Estimates for ideal, clean interfaces

| Compound | Functional | Remark | Result |
|---|---|---|---|
| film of wolframite-type InNbO4(110) on orthorhombic Rh2O3(001) | ML-estimated r²SCAN+rVV10 | - | work of separation (WoS) 1.6 J m⁻² |
| film of cubic ZrMo2(110) on cubic NaCl(100) | ML-estimated r²SCAN+rVV10 | this method failed a lab check: work of separation | work of separation (WoS) 0.8 J m⁻² |
| Pnma Nb2C(100) on I4/m Ba2CaWO6(001) | ML-estimated r²SCAN+rVV10 | this method failed a lab check: work of separation | work of separation (WoS) 2.1 J m⁻² |
| TiAl-terminated antiperovskite-structured Ti3AlC(001)/Al3Sc(111) interface | ML-estimated r²SCAN+rVV10 | this method has passed no lab check, and failed one on pairs that react | interfacial cleavage energy 2.5 J m⁻² |